Surrogate-model predictions

crystal; space group; system; functional; remark; result
monoclinic ZrO2; P21/c; Mo_Zr-Na_i pair; ML-HSE06; -; energy released by the reaction Mo_Zr(+1) + Na_i(+1) → Mo_Zr–Na_i(+2) -0.04 eV
Hf0.5Zr0.5O2 in hafnia's polar orthorhombic form, with Hf and Zr in alternate (001) planes; -; Ge substituting for Zr adjacent to one F atom in place of a host O atom; ML-estimated HSE06; -; neutral binding energy 1.2 eV
fluorite CeO2; -; H_i interstitial next to a manganese interstitial; estimated HSE06; -; binding energy for E_F pinned at mid-gap 0.03 eV
rhombohedral LaAlO3; -; P substituting for O immediately neighbouring interstitial Li; ML-estimated HSE06; -; binding energy of the pair in charge state 0 0.41 eV
zircon-type ZrSiO4; -; single Ga atom replacing Zr directly beside a single Sn atom replacing Zr; ML-HSE06; shallow levels aren't counted; ε(0/-1) above the valence band maximum 0.74 eV
bixbyite In2O3; Ia-3; substitutional fluorine on the oxygen sublattice paired with sulfur replacing an oxygen atom; surrogate HSE06; -; binding energy, neutral complex from neutral partners 0.17 eV
β-Si3N4; P63/m; nearest-neighbor pair of a Na_Si substitution and a B_Si substitution; surrogate HSE06; -; energy gain upon B_Si(-1) + Na_Si(0) → B_Si–Na_Si(-1) 1.17 eV
HfO2; Pca21; La atom occupying a Hf site next to P in place of one O atom; ML-predicted HSE06; shallow levels aren't counted; 0/-2 ionization level above the VBM 2.98 eV
wurtzite ZnO; -; nearest-neighbour pair of the In_Zn substitutional defect and P substituting for O; ML-estimated HSE06; shallow levels aren't counted; charge transition level (+1/0) below the conduction band minimum 1.69 eV
Co; P63/mmc; Si migration by the vacancy mechanism, hcp, on Co's site, paired with a vacancy of Co; ML-estimated r2SCAN; -; activation energy for migration 0.8 eV
cubic BN; -; Au(i) [-1]; surrogate HSE06; -; long-range migration barrier 3.04 eV
diamond (C); -; nearest-neighbor pair of an extra, interstitial Na atom and Si on the C site; surrogate HSE06; -; energy gain upon Si_C(0) + Na_i(+1) → Si_C–Na_i(+1) -0.18 eV
rutile TiO2; P42/mnm; complex of a Li_Ti substitution and Si on the Ti site; ML-estimated HSE06; shallow levels aren't counted; ε(-1/-3) measured down from the conduction band edge 2.47 eV
α-quartz SiO2; -; Be interstitial paired with a Na atom at an interstitial site; ML-estimated HSE06; shallow levels aren't counted; ε(+1/-1) above the valence band maximum 6.78 eV
NiSi; Pnma; Sr migration by the vacancy mechanism, orthorhombic, on Ni's site, paired with a vacancy of Ni; surrogate r2SCAN; -; long-range migration barrier 2.71 eV
2H-WSe2; P63/mmc; Sn_W-Te_Se pair; surrogate HSE06; -; reaction energy gain for Sn_W(-1) + Te_Se(0) → Sn_W–Te_Se(-1) -0.05 eV
GaSb-I; -; As on Sb's site next to Te on Sb's site; surrogate HSE06; -; charge-neutral pair binding energy 0.04 eV
silicon; -; Co_i interstitial next to a Co atom at an interstitial site; surrogate HSE06; shallow levels aren't counted; transition level above valence band (+2/+1) 0.64 eV
2H-AlN; -; Na on Al's site next to P on N's site; ML-predicted HSE06; shallow levels aren't counted; depth of the 0/-1 level below the CBM 3.41 eV
GaAs; F-43m; Mg_i carrying total charge 0, zinc-blende; ML-predicted HSE06; -; kinetic barrier to long-range diffusion 1.23 eV
MgO; Fm-3m; interstitial Mn diffusion, rock-salt, charge +1; ML-predicted r2SCAN; -; long-range migration barrier 0.38 eV
4H-SiC; -; interstitial chromium beside tellurium replacing a carbon atom; ML-predicted HSE06; -; fixed-charge binding energy (q = -1) 0.74 eV
zinc-blende SiGe; F-43m; complex of Ca occupying one Ge site and substitutional In on the Si site at nearest-neighbour separation, an ordered alloy; ML-HSE06; shallow levels aren't counted; -1/-2 charge-state transition energy above the VBM 0.94 eV
hexagonal La2O3; P-3m1; substitutional Mn on the La site immediately neighbouring F occupying one O site; estimated HSE06; shallow levels aren't counted; ε(+2/+1) referenced to the valence band edge 1.52 eV
cuprite dicopper oxide; Pn-3m; migration of the vanadium interstitial, +2 charge state; ML-HSE06 hybrid DFT; -; migration barrier 0.76 eV
zinc-blende CdTe; -; F in interstitial configuration, q = -1; estimated r2SCAN; -; activation energy for migration 0.91 eV
α-Al2O3; -; nearest-neighbour configuration of Te on the O sublattice and a single Zn atom replacing Al; ML-predicted HSE06; -; binding energy (Fermi level at the valence band's top) 2.07 eV
bixbyite Y2O3; -; Cl-on-O substitution directly beside Mn occupying one Y site; ML-HSE06; -; reaction energy gain for Cl_O(0) + Mn_Y(-2) → Cl_O–Mn_Y(-2) 1.26 eV
zinc-blende InP; -; Ga_P-N_P complex; estimated HSE06; shallow levels aren't counted; transition level above valence band (+1/0) 0.54 eV
β-Ga2O3; -; Al on Ga's site next to Re on Ga's site; surrogate HSE06; -; binding energy with pair and constituents neutral -0.02 eV
CuAu-I ordered InGaAs2; P-4m2; Ti-on-Ga substitution and Ta substituting for Ga side by side, an ordered alloy; ML-predicted HSE06; shallow levels aren't counted; transition level for +2/+1 relative to the VBM 0.32 eV
2H-MoS2; P63/mmc; Mo vacancy and Cl at an interstitial site on neighbouring sites; ML-HSE06; shallow levels aren't counted; transition level for -1/-2 relative to the VBM 1 eV